A fitted model's guesses for known or invented materials (not first-principles results)

Compound; Theory; Remark; Electron barrier [eV]
Ti0.6Sc0.4O1.31N0.33/InP heterojunction; ML-r2SCAN with hybrid band edges; "a learned potential made the glass; this method failed a lab check"; 1.25